However they are worded, all statements below give machine-learned estimates of the named method's results, not calculations or measurements. Some random noise has been added.

Evaluating the best-site segregation energy (interface minus semiconductor interior) for interstitial Sc sitting between the Rh2Si (Co2Si type) film and the Si(110) surface (remark: an idealized interface) with ML-r2SCAN gives -3.6 eV.
Our ML-r2SCAN estimate of the segregation energy (final minus initial energy as the dopant leaves the semiconductor interior for the best interface site) for substitutional P at the interface of Cu on Ge(110) (remark: an idealized interface) is -1.22 eV.
For the segregation energy (minimum dopant energy over interface sites minus its energy within the semiconductor) for LaPt2 on Ge(111) with one W atom in an interstitial position at the interface (remark: an idealized interface), the ML-r2SCAN value is -2.5 eV.
If you need the segregation energy per dopant atom for a single Fe interstitial in the interfacial region of ScSi/Si(111) (remark: an idealized interface), ML-r2SCAN gives -2.1 eV.
Question: For substitutional Bi on the Si site at the Hf/Si(110) interface (remark: an idealized interface), what is the dopant segregation energy (positive if the dopant prefers the semiconductor interior to every interface site) in ML-r2SCAN? Answer: -1.53 eV.
With the ML-r2SCAN functional, the segregation energy (negative when the best interface site is more stable than a site inside the semiconductor) for a single B interstitial at an interface site in the amorphous Sc0.6La0.4O1.5/Si(001) stack (remark: an idealized interface; a learned potential made the glass) works out to -3.7 eV.
Within ML-r2SCAN, the solute segregation energy (energy with the dopant at its preferred interface site less that with it in the semiconductor) for Cr at an interstitial site at the buried interface of amorphous Hf0.5Zr0.5O1.45N0.36-covered Si(001) (remark: an idealized interface; a learned potential made the glass) comes to -0.8 eV.
